Surrogate-model predictions

1. zinc-blende GaAs [F-43m], Sb on Ga's site next to interstitial F: ML-predicted DFT-HSE06 binding energy (Fermi energy at mid-gap, positive = bound) 0.74 eV
2. elemental silicon, carbon at an interstitial site adjacent to vanadium at an interstitial site: ML-predicted DFT-HSE06 (remark: shallow levels aren't counted) trap level E$_{t}$ − E$_{v}$ (+1/0) 0.77 eV
3. wurtzite GaN [P63mc], In on Ga's site next to interstitial Cu: ML-predicted DFT-HSE06 (remark: shallow levels aren't counted) trap level E$_{t}$ − E$_{v}$ (+1/-1) 3.11 eV
4. θ-aluminium oxide, niobium dopant on an aluminum site adjacent to a vacancy on the oxygen sublattice: estimated DFT-HSE06 binding energy (($\mathrm{Nb_{Al}}$-$\mathrm{V_{O}}$)$^{•}$ from $\mathrm{Nb_{Al}}^{•}$ + $\mathrm{V_{O}}^{×}$, positive = bound) 0.94 eV
5. aluminium nitride, oxygen dopant on a nitrogen site adjacent to a zirconium dopant on an aluminum site: ML-DFT-HSE06 (remark: shallow levels aren't counted) trap level E$_{t}$ − E$_{v}$ (+1/0) 4.26 eV
6. diamond (carbon), substitutional aluminum adjacent to substitutional zinc: ML-estimated DFT-HSE06 binding energy (Fermi energy at the valence band edge, positive = bound) 3.97 eV
7. bulk 2H-tungsten(IV) selenide, $\mathrm{Ni_{i}}$ diffusion, doubly positive: estimated DFT-r2SCAN migration barrier 1.11 eV
8. baddeleyite (zirconium oxide), lithium dopant on a zirconium site adjacent to a silicon dopant on a zirconium site: ML-predicted DFT-HSE06 binding energy (($\mathrm{Li_{Zr}}$-$\mathrm{Si_{Zr}}$)′′′ from $\mathrm{Li_{Zr}}$′′′ + $\mathrm{Si_{Zr}}^{×}$, positive = bound) 0.9 eV